nickel(100)/1L-TiS₃ contact / ML-r2SCAN+rVV10 with HSE06 band edges (remark: this method failed a lab check) / n-type Schottky barrier 0.11 eV
copper(100)/1L-MoSi₂N₄ contact / ML-r2SCAN+rVV10 with HSE06 band edges (remark: this method failed a lab check) / n-type Schottky barrier 0.13 eV
zirconium silicon sulfide/1L-GaTe contact / ML-r2SCAN+rVV10 with HSE06 band edges (remark: this method failed a lab check) / n-type Schottky barrier 1.21 eV
titanium diselenide/1L-GeS contact / ML-r2SCAN+rVV10 with HSE06 band edges (remark: this method failed a lab check) / n-type Schottky barrier 2.06 eV
PtTe/1L-MoSi₂N₄ contact / ML-r2SCAN+rVV10 with HSE06 band edges (remark: this method failed a lab check) / n-type Schottky barrier 1.08 eV
iridium(111)/1L-SnSe₂ contact / ML-r2SCAN+rVV10 with HSE06 band edges (remark: this method failed a lab check) / n-type Schottky barrier 0.11 eV
monolayer SnSe on 1T-TaSe2 / ML-r2SCAN+rVV10 with HSE06 band edges (remark: this method failed a lab check) / n-type Schottky barrier 1.45 eV
bismuth(0001)/1L-HfSe₂ contact / ML-r2SCAN+rVV10 with HSE06 band edges (remark: this method failed a lab check) / n-type Schottky barrier 0.19 eV